## FeH2P2O7 in C2/c, (100) surface
ML-r²SCAN+U results
VBM depth below vacuum: 5.61 eV

## CdO2Ra2Te in P4/mbm, (112) surface plane
ML-r2SCAN meta-GGA results
VBM depth below vacuum: 3.42 eV

## CrFeLaO6 in P-1, (011) surface plane
ML-r2SCAN meta-GGA results
VBM depth below vacuum: 6.77 eV

## In7ScS12 in R-3, (0001) surface
ML-r2SCAN meta-GGA results
VBM depth below vacuum: 6.78 eV